Machine-learning estimates, not calculations

| formula | symmetry | case | method | remark | result |
|---|---|---|---|---|---|
| bixbyite diindium trioxide | - | Fe–F defect pair (Fe_In–F_i) | surrogate HSE | shallow levels aren't counted | (+1/0) level's depth below the conduction band minimum 2.11 eV |
| theta-Al2O3 | C2/m | C on Al's site next to K on Al's site | ML-HSE | shallow levels aren't counted | (−1/−2) level relative to the valence band maximum 5.62 eV |